# A fitted model's guesses for materials that may not exist

Within ML-r2SCAN+rVV10, a-Sb53S47 (remark: a learned potential made the glass) is found to have a mass density of 4.60 g cm⁻³.
Within ML-r2SCAN+rVV10, amorphous 78.2ZnO-11.7In2O3-10.1SnO2 (mol%) (remark: a learned potential made the glass) is found to have a mass density of 6.07 g cm⁻³.
amorphous 86.4SnO2-13.6Al2O3 (mol%) was studied in ML-r2SCAN+rVV10 (remark: a learned potential made the glass), where its mass density equals 6.01 g cm⁻³.
Within ML-r2SCAN+rVV10, a-Si0.91B0.09O0.801N0.769 (remark: a learned potential made the glass) is found to have a mass density of 2.63 g cm⁻³.
Within ML-r2SCAN+rVV10, a-Ge0.88Zn0.12O0.752N0.752 (remark: a learned potential made the glass) is found to have a mass density of 4.67 g cm⁻³.
amorphous 55In2O3-45MgO (mol%) was studied in ML-r2SCAN+rVV10 (remark: a learned potential made the glass), where its mass density equals 6.05 g cm⁻³.
Within ML-r2SCAN meta-GGA, W71Ge20Ta9 metallic glass (remark: a learned potential made the glass) is found to have a mass density of 16.27 g cm⁻³.
Within ML-r2SCAN+rVV10, amorphous 46Nb2O5-54HfO2 (mol%) (remark: a learned potential made the glass) is found to have a mass density of 5.86 g cm⁻³.
a-Ge36Si17Sb20Te27 was studied in ML-r2SCAN+rVV10 (remark: a learned potential made the glass), where its mass density equals 5.15 g cm⁻³.
a-Si0.65P0.19La0.16O1.115N0.6 was studied in ML-r2SCAN+rVV10 (remark: a learned potential made the glass), where its mass density equals 3.40 g cm⁻³.
a-GaO0.614N0.59 was studied in ML-r2SCAN+rVV10 (remark: a learned potential made the glass), where its mass density equals 5.31 g cm⁻³.
Within ML-r2SCAN+rVV10, amorphous Si61Ca26La13 oxide (remark: a learned potential made the glass) is found to have a mass density of 3.22 g cm⁻³.